# ML estimates for known or invented materials (not calculations)

[ML-r2SCAN+rVV10 with HSE06 band edges] cubic Co₂MnSi(111)/hexagonal WSe₂(0001) contact (remark: this method failed a lab check): electron barrier = 0.49 eV
[ML-DFT-r2SCAN] Cu₁₀Ir₃Pd₃ (R3̄, #148): predicted band gap = 0.00 eV
[ML-DFT-r2SCAN] Li₂Rh₃Al₅ (I4/m, #87): bulk modulus = 136 GPa
[ML-r2SCAN+rVV10 with HSE06 band edges] Ru(0001) deposited on LiF(110) (rock salt type): electron barrier = 6.19 eV